{"formula": "Y5Si3 on c-BN(110)", "xc": "ML-r2SCAN with HSE06 band edges", "remark": "this method failed a lab check", "electron barrier [eV]": 2.49}
{"formula": "GaMnO3", "sg": "Cm", "xc": "ML-r2SCAN+U", "remark": "without LO-TO splitting", "highest zone-center phonon [cm⁻¹]": 706}